triclinic BeTh<sub>4</sub>Zr<sub>2</sub>Cl<sub>12</sub> (space group P-1) was studied in ML-HSE06 with spin-orbit coupling, where its predicted bandgap equals 1.03 eV.
Within ML-HSE06, hexagonal BaNi<sub>5</sub>Ga<sub>3</sub> (space group P-6m2) is found to have a predicted bandgap of 0.00 eV.
Within ML-HSEsol, In17NbSb6O36 (space group Pm) is found to have a predicted bandgap of 1.10 eV.
Within ML-HSE06, monoclinic C<sub>9</sub>H<sub>12</sub>BNO<sub>4</sub> (space group P2<sub>1</sub>) is found to have a predicted bandgap of 4.85 eV.
orthorhombic SrNb<sub>2</sub>O<sub>4</sub> (space group P2<sub>1</sub>2<sub>1</sub>2<sub>1</sub>) was studied in ML-HSE06, where its predicted bandgap equals 1.91 eV.
Within ML-HSE06, monoclinic Cd<sub>2</sub>Fe<sub>2</sub>O<sub>5</sub> (space group Pm) is found to have a predicted bandgap of 2.19 eV.
Within ML-HSE06, Am3VAgTe2S6 (space group Immm) is found to have a predicted bandgap of 0.00 eV.
Within ML-HSE06, orthorhombic Ba<sub>2</sub>PtCu (space group Amm2) is found to have a predicted bandgap of 0.00 eV.
tetragonal La<sub>6</sub>PdZn (space group I4/mmm) was studied in ML-HSE06, where its predicted bandgap equals 0.00 eV.
orthorhombic BCuAl<sub>2</sub>Te<sub>4</sub> (space group Pmn2<sub>1</sub>) was studied in ML-DD-RSH-CAM with spin-orbit coupling, where its predicted bandgap equals 1.80 eV.
rhombohedral Na<sub>3</sub>FeSc<sub>2</sub>Cr<sub>2</sub>O<sub>9</sub> (space group R3m) was studied in ML-HSE06, where its predicted bandgap equals 2.99 eV.
orthorhombic CaYAgTe<sub>2</sub>S (space group Cmcm) was studied in ML-HSE06, where its predicted bandgap equals 1.44 eV.
Within ML-GW (G0W0@r2SCAN), MnTiO4 (space group P-421m) is found to have a predicted bandgap of 2.02 eV.
Within ML-HSE06, monoclinic BaSr(SO<sub>3</sub>)<sub>2</sub> (space group C2/c) is found to have a predicted bandgap of 5.94 eV.
monoclinic Hf<sub>8</sub>WS<sub>15</sub>O<sub>64</sub> (space group Cm) was studied in ML-HSE06, where its predicted bandgap equals 3.59 eV.
rhombohedral CuSbP<sub>2</sub>Te<sub>6</sub> (space group R-3) was studied in ML-HSE06, where its predicted bandgap equals 1.08 eV.
Within ML-HSE06, rhombohedral Ag<sub>2</sub>SnGe<sub>2</sub>Pb (space group R-3m) is found to have a predicted bandgap of 0.00 eV.
monoclinic PtSnSe<sub>3</sub> (space group C2/m) was studied in ML-HSE06, where its predicted bandgap equals 1.12 eV.
Within ML-HSE06, Y2ZnPtO6 (space group P21/c) is found to have a predicted bandgap of 3.60 eV.
monoclinic GaThBr<sub>6</sub> (space group C2/m) was studied in ML-HSE06, where its predicted bandgap equals 3.40 eV.
Within ML-HSE06, tetragonal Ba<sub>2</sub>MnSi<sub>2</sub>O<sub>7</sub> (space group P422) is found to have a predicted bandgap of 4.43 eV.
orthorhombic Ce<sub>2</sub>MgSiN<sub>4</sub> (space group Pnma) was studied in ML-HSE06, where its predicted bandgap equals 1.79 eV.
SrY3In4 (space group P4/mmm) was studied in ML-HSE06, where its predicted bandgap equals 0.00 eV.
cubic Ba<sub>4</sub>PbZr<sub>3</sub>O<sub>12</sub> (space group Im-3m) was studied in ML-HSE06, where its predicted bandgap equals 3.86 eV.
Within ML-HSE06, monoclinic Tl<sub>2</sub>SnSeO (space group P2<sub>1</sub>/m) is found to have a predicted bandgap of 0.77 eV.
monoclinic Al<sub>10</sub>Ge<sub>2</sub>O<sub>19</sub> (space group Pm) was studied in ML-GW (G0W0@r2SCAN), where its predicted bandgap equals 6.52 eV.
hexagonal Mg<sub>4</sub>TiBe<sub>4</sub>SnTe<sub>6</sub> (space group P-62m) was studied in ML-HSE06, where its predicted bandgap equals 0.33 eV.
GeTaN3 (space group R-3m) was studied in ML-HSE06, where its predicted bandgap equals 1.80 eV.
trigonal Sr<sub>3</sub>Mn<sub>2</sub>ZrO<sub>9</sub> (space group P-3m1) was studied in ML-HSE06, where its predicted bandgap equals 3.10 eV.
Mn5RuO12 (space group C2/m) was studied in ML-HSE06, where its predicted bandgap equals 1.68 eV.
orthorhombic Mg<sub>9</sub>SnSe<sub>9</sub>S<sub>2</sub> (space group Pmn2<sub>1</sub>) was studied in ML-HSE06, where its predicted bandgap equals 2.47 eV.
tetragonal CePuMn<sub>2</sub>As<sub>2</sub>O<sub>2</sub> (space group P4/mmm) was studied in ML-HSE06, where its predicted bandgap equals 0.73 eV.